ML-r2SCAN+D3 predicts that melt-quenched amorphous Ge$_{0.26}$As$_{0.74}$ (remark: a learned potential made the glass) has a per-atom formation energy of -0.03 eV atom⁻¹.

ML-r2SCAN meta-GGA gives amorphous Mg65S35 oxynitride with 37% N (remark: a learned potential made the glass) a per-atom formation energy of -2.03 eV atom⁻¹.

ML-r2SCAN meta-GGA predicts that melt-quenched amorphous Al$_{0.39}$Y$_{0.26}$Si$_{0.23}$Ta$_{0.12}$O$_{1.735}$ (remark: a learned potential made the glass) has a per-atom formation energy of -3.24 eV atom⁻¹.

ML-r2SCAN meta-GGA predicts that melt-quenched amorphous Y$_{0.42}$Sr$_{0.31}$Mg$_{0.14}$Si$_{0.13}$O$_{1.34}$ (remark: a learned potential made the glass) has a per-atom formation energy of -3.33 eV atom⁻¹.

ML-r2SCAN meta-GGA gives melt-quenched amorphous Sc$_{0.61}$Al$_{0.3}$Ta$_{0.09}$O$_{1.59}$ (remark: a learned potential made the glass) a per-atom formation energy of -3.36 eV atom⁻¹.

ML-r2SCAN+D3 predicts that melt-quenched amorphous Ga$_{0.22}$Ge$_{0.05}$Se$_{0.73}$ (remark: a learned potential made the glass) has a per-atom formation energy of -0.30 eV atom⁻¹.

ML-r2SCAN meta-GGA gives melt-quenched amorphous Si$_{0.68}$Al$_{0.21}$Ti$_{0.11}$O$_{1.895}$ (remark: a learned potential made the glass) a per-atom formation energy of -2.97 eV atom⁻¹.

ML-r2SCAN+D3 gives amorphous Sb12Ge11As10Se67 (remark: a learned potential made the glass) a per-atom formation energy of -0.12 eV atom⁻¹.

ML-r2SCAN meta-GGA gives melt-quenched amorphous Ti$_{0.62}$Ta$_{0.25}$Si$_{0.08}$Sr$_{0.05}$O$_{2.075}$ (remark: a learned potential made the glass) a per-atom formation energy of -2.85 eV atom⁻¹.

ML-r2SCAN meta-GGA predicts that melt-quenched amorphous Mg$_{0.48}$Si$_{0.31}$Ta$_{0.21}$O$_{1.625}$ (remark: a learned potential made the glass) has a per-atom formation energy of -2.94 eV atom⁻¹.

ML-r2SCAN meta-GGA gives melt-quenched amorphous SiMgO$_{x}$N$_{y}$ (Si:Mg = 81:19, O:N = 62:38) (remark: a learned potential made the glass) a per-atom formation energy of -2.13 eV atom⁻¹.

ML-r2SCAN meta-GGA gives amorphous Al50Ta26Ti17Si7 oxide (remark: a learned potential made the glass) a per-atom formation energy of -3.03 eV atom⁻¹.